Machine-learning estimates, not calculations

Crystal  Case  Theory  E$_{bind}$ (energy released on pairing) for neutral defects [eV]
c-indium sesquioxide  complex of the Co interstitial and N incorporated on the O sublattice  ML-estimated HSE06  1.43